Estimated by a model fitted to DFT

ML-estimated hybrid DFT (HSE06) gives diffusion of Si-site Re via Si vacancies in 4H-SiC (P63mc) (neutral charge state) a migration barrier of 5.11 eV.